1. Na₃BS₃(102) (P2₁/m, no. 11): ML-DFT-r2SCAN surface energy 0.27 J/m2